Machine-learning estimates, not calculations

Fm-3m Ag(111) on Pn-3m Cu2O(111)
functional: estimated r²SCAN+rVV10
remark: this method failed a lab check: work of separation
work of separation W_sep: 1.7 J/m2

Pnma Nd2S3(101) on F-43m GaAs(110)
functional: estimated r²SCAN+rVV10
work of separation W_sep: 0.5 J/m2

Ta(110)/Si3N4(0001) (β-silicon nitride structure) interface
functional: estimated r²SCAN+rVV10
remark: this method failed its lab check
work of separation W_sep: 3.6 J/m2

NiSi2(111)/In(110) interface
functional: estimated r²SCAN+rVV10
work of separation W_sep: 1.4 J/m2

SnS2(0001)/Ba2PbO4(001) interface
functional: estimated r²SCAN+rVV10
work of separation W_sep: 0.4 J/m2

MoP2(111)/Si2N2O(100) interface
functional: estimated r²SCAN+rVV10
remark: this method failed a lab check: work of separation
work of separation W_sep: 2.2 J/m2

NiGe(101)/AlAs(111)B interface
functional: estimated r²SCAN+rVV10
remark: this method failed a lab check: work of separation
work of separation W_sep: 1.8 J/m2

LaSeF(10-12)/As2S3(010) interface
functional: estimated r²SCAN+rVV10
work of separation W_sep: 0.5 J/m2

VB2(10-12)/LaMg2(111) interface
functional: estimated r²SCAN+rVV10
work of separation W_sep: 3.2 J/m2

SrTl(100)/monoclinic MoO2(010) interface
functional: estimated r²SCAN+rVV10
work of separation W_sep: 2.2 J/m2

Ti6O(10-10)/YH2(110) interface
functional: estimated r²SCAN+rVV10
work of separation W_sep: 2.7 J/m2

Mo5Si3(110)/NiTe2(0001) interface
functional: estimated r²SCAN+rVV10
work of separation W_sep: 2.2 J/m2

Ti2AlC(0001)/PdCu3(111) interface
functional: estimated r²SCAN+rVV10
work of separation W_sep: 4.4 J/m2

BaMg2As2(0001)/Cu2ZnGeS4(001) interface
functional: estimated r²SCAN+rVV10
work of separation W_sep: 1 J/m2

TaSi2(0001)/Ta2Se(001) interface
functional: estimated r²SCAN+rVV10
work of separation W_sep: 0.9 J/m2

Er(10-11)/KLaTe2(10-14) interface
functional: estimated r²SCAN+rVV10
remark: this method failed a lab check: work of separation
work of separation W_sep: 1.1 J/m2

Al(111)/Ta2Ni(211) interface
functional: estimated r²SCAN+rVV10
work of separation W_sep: 4.2 J/m2

LuRh2(100)/FeNi(100) interface
functional: estimated r²SCAN+rVV10
work of separation W_sep: 4 J/m2

W2B(001)/Mn2Au(001) interface
functional: estimated r²SCAN+rVV10
work of separation W_sep: 4.4 J/m2

NbAs2(001)/AlP(110) interface
functional: estimated r²SCAN+rVV10
remark: this method failed a lab check: work of separation
work of separation W_sep: 1.8 J/m2

ZnAl2O4(100)/CoCr2O4(100) interface
functional: estimated r²SCAN+rVV10
work of separation W_sep: 5.4 J/m2

TbMg(110)/Ca2GeO4(010) interface
functional: estimated r²SCAN+rVV10
remark: this method failed a lab check: work of separation
work of separation W_sep: 1.2 J/m2

HfSi(110)/RbSmO2(10-14) interface
functional: estimated r²SCAN+rVV10
remark: this method failed a lab check: work of separation
work of separation W_sep: 1.2 J/m2

FeAl6(001)/Re(0001) interface
functional: estimated r²SCAN+rVV10
work of separation W_sep: 4.4 J/m2